Within ML-DFT-r2SCAN, Sr3MgOs2O9 (Cc, no. 9) is found to have a high-frequency dielectric constant of 5.75.

Within ML-DFT-r2SCAN, Nb2Pt2GaSb (I-42d, no. 122) is found to have a high-frequency dielectric constant of 21.1.

Within ML-DFT-r2SCAN, Cr2VBO6 (P21/c, no. 14) is found to have an ε∞ (r2SCAN) of 5.64.

Within ML-DFT-r2SCAN, RbTbCdTe3 (Cmcm, no. 63) is found to have a high-frequency dielectric constant of 6.18.

B8Sb3As9N4 (P-3, no. 147) was studied in ML-DFT-HSE06, where its high-frequency dielectric constant equals 9.1.

Ba3CeFe2O8 (P-3m1, no. 164) was studied in ML-DFT-HSE06, where its high-frequency dielectric constant equals 4.02.

Within ML-DFT-r2SCAN, LaMnAsO (P63/mmc, no. 194) is found to have a high-frequency dielectric constant of 8.8.

Na3TaSeS3 (R3m) was studied in ML-r²SCAN+rVV10 and PBEsol+U, where its high-frequency dielectric constant equals 3.73.

CrBrO4 (I41/a, no. 88) was studied in ML-DFT-HSE06, where its high-frequency dielectric constant equals 4.35.

ZnCd2In3Ga3Se6O6 (P21) was studied in ML-DFT-HSE06, where its high-frequency dielectric constant equals 5.20.

Within ML-r²SCAN+U and HSE06, Fe2B2O5 (P1, no. 1) is found to have a high-frequency dielectric constant of 3.20.

Within ML-DFT-r2SCAN, Pr3IrO7 (Cmcm, no. 63) is found to have an ε∞ (r2SCAN) of 6.20.